Q: What does ML-HSE06 + spin-orbit coupling give for Al0.75Ga0.25As0.25Sb0.75/Zn0.375Cd0.1875Mg0.4375S0.375Se0.625 on InP(001) (remark: this method failed a lab check)?
A: The conduction band offset of Zn₀.₃₇₅Cd₀.₁₈₇₅Mg₀.₄₃₇₅S₀.₃₇₅Se₀.₆₂₅ with respect to Al₀.₇₅Ga₀.₂₅As₀.₂₅Sb₀.₇₅ is -0.46 eV.